Estimates, from a fitted model

Columns: ML-estimated incompressibility [gigapascals]; ML-estimated rigidity [gigapascals]
Ga2MnRhSbSc3 96 49.6
MoO 228 97
Ag4AlAs2PSr 68 30.5
Ag0.05I0.95 10.2 4.70
Mg2Sb4YbZn 48.0 25.0
LaAs3 62 32.7
Cl9Eu3Ir 35.2 15.6
Hf3Mn8Ta 158 94